Estimated by a model fitted to DFT

Formula & Space group & System & Method & Result \\
\hline
wurtzite GaN & - & 1NN complex of Sr occupying one Ga site with the As-on-N substitution & ML-estimated HSE06 & binding energy (positive if they attract) (As_N(+1) + Sr_Ga(+1) + h⁺ → As_N–Sr_Ga(+3)) 1.18 eV \\
Si-I & - & Te substituting for Si as a nearest neighbour of the Pd-on-Si substitution & ML-predicted HSE06 & pair binding energy at total charge +1 1.34 eV \\
Hf0.5Zr0.5O2 in hafnia's polar orthorhombic form, with Hf and Zr in alternate (001) planes & - & complex of a Mg_Hf substitution and a Na_Zr substitution & ML-HSE06 & E_B (neutral) 1.47 eV \\
crystalline InGaZnO4, with Ga and Zn ordered in rows & - & Al on Zn's site next to Sc on Ga's site & estimated HSE06 & neutral complex dissociation energy 0.05 eV \\
rutile TiO2 & P42/mnm & W-on-Ti substitution next to substitutional Nb on the Ti site & surrogate HSE06 & fixed-charge binding energy for Nb_Ti(+1) + W_Ti(+1) → Nb_Ti–W_Ti(+2) -0.01 eV \\
4H-SiC & - & Al_C-W_Si complex & ML-predicted HSE06 & binding energy (positive if they attract) (Fermi level at mid-gap) 1.79 eV \\
beta-Ga2O3 & - & Mo at a site normally held by Ga next to one Te atom in place of a host O atom & surrogate HSE06 & pair binding energy at total charge +5 -1.26 eV \\
β-Si3N4 & - & complex of a Be interstitial and a Li_i interstitial & surrogate HSE06 & energy released by the reaction Be_i(+2) + Li_i(+1) → Be_i–Li_i(+3) -1.06 eV \\
polar orthorhombic HfO2 & - & nearest-neighbour pair of a vacant Hf site and the N interstitial & ML-HSE06 & energy released by the reaction v_Hf(-4) + N_i(-1) → v_Hf–N_i(-5) -0.14 eV \\
bulk hexagonal BN & - & rhenium on the boron site next to substitutional tin on the boron sublattice & ML-estimated HSE06 & binding energy with the Fermi level at mid-gap 0.55 eV \\
m-ZrO2 & - & complex of one O atom in an interstitial position and substitutional Fe on the Zr site at nearest-neighbour separation & ML-HSE06 & binding energy (positive if they attract) (Fe_Zr(0) + O_i(+1) → Fe_Zr–O_i(+1)) 0.73 eV \\
rock-salt MgO & - & In_Mg-V_O pair & surrogate HSE06 & complex binding energy with E_F at the valence band's top -1.09 eV \\
alpha-quartz SiO2 & P3221 & complex of Li on the Si site and Se on the O site & surrogate HSE06 & charge-neutral pair binding energy 5.22 eV \\
rhombohedral LaAlO3 & R-3c & Nb_Al-V_O pair & ML-estimated HSE06 & reaction energy gain for Nb_Al(+2) + v_O(+2) → Nb_Al–v_O(+4) -0.49 eV \\
zinc-blende SiGe & F-43m & nearest-neighbour configuration of Ga on the Si sublattice and the Be_i defect, an ordered alloy & surrogate HSE06 & binding energy (positive if they attract) (Ga_Si(-1) + Be_i(+2) → Ga_Si–Be_i(+1)) 0.89 eV \\
molybdenite (MoS2) & P63/mmc & substitutional Ga on the Mo site next to the P_S substitutional defect & surrogate HSE06 & binding energy of the neutral pair 0.87 eV \\